Values estimated by a neural network for materials that may not exist (not calculations).

* P₁₈H₂₀As₂NiO₄ in No. 2: ML-r2SCAN+rVV10 shear modulus G 5.2 GPa